Machine-learning estimates, not calculations

ML-HSE06 hybrid DFT gives Ni$_{\mathrm{Hf}}$–Br$_{\mathrm{O}}$ in hafnium(IV) oxide (HfO$_2$) in Pca2$_1$, No. 29 (remark: shallow levels aren't counted) a transition level above valence band (+3/+1) of 0.78 eV.
estimated HSE06 hybrid DFT gives Mn$_{\mathrm{i}}$–Hf$_{\mathrm{Zr}}$ in m-zirconium(IV) oxide (remark: shallow levels aren't counted) a transition level above valence band (+2/+1) of 2.72 eV.
ML-predicted HSE06 hybrid DFT gives C$_{\mathrm{i}}$–N$_{\mathrm{Ge}}$ in germanium (Ge) a binding energy (positive if they attract) (N_Ge(-1) + C_i(0) → N_Ge–C_i(-1)) of 2.57 eV.
ML-estimated r2SCAN meta-GGA gives interstitial gold (Au$_{\mathrm{i}}$) diffusion in orthorhombic yttrium(III) fluoride (triply positive) a migration barrier of 1.94 eV.
ML-predicted HSE06 hybrid DFT gives W$_{\mathrm{Hf}}$–Al$_{\mathrm{Zr}}$ in ordered Hf$_{0.5}$Zr$_{0.5}$O$_2$ in Pc, No. 7 (compositionally ordered alloy) (remark: shallow levels aren't counted) a transition level above valence band (+2/+1) of 0.68 eV.
ML-HSE06 hybrid DFT gives Ni$_{\mathrm{i}}$–As$_{\mathrm{Si}}$ in 4H-carborundum (remark: shallow levels aren't counted) a transition level above valence band (+2/+1) of 0.45 eV.
ML-HSE06 hybrid DFT gives Zr$_{\mathrm{Si}}$–P$_{\mathrm{N}}$ in β-trisilicon tetranitride in P6$_3$/m, No. 176 (remark: shallow levels aren't counted) a transition level above valence band (-1/-2) of 4.7 eV.
ML-estimated HSE06 hybrid DFT gives Ti$_{\mathrm{Ga}}$–Nb$_{\mathrm{Ga}}$ in gallium mononitride (GaN) a binding energy (positive if they attract) (Nb_Ga(+1) + Ti_Ga(+1) → Nb_Ga–Ti_Ga(+2)) of -0.27 eV.